Estimates, from a fitted model

# ML-estimated energy gap [electron volts]; ML-estimated low-frequency dielectric constant; ML-estimated highest phonon frequency [wavenumbers]
Al1.02In1.96Ga1.02P1.2Sb2.8: 0.9, 15, 380
Ce₉Te₄O₂₃: 2.8, 17, 710
Mn₂Te₄Br₂O₁₁: 2.5, 12, 740
Cd₃SO₆: 4.1, 10, 1100
Zn₂Ag₆Ge₃Te₁₁: 0.51, 13, 220
HClO3: 7.8, 5.0, 2100
KAg2PS2.8O1.2 (I-42m): 2.9, 10, 820
CsVPbO₄: 3.1, 17, 900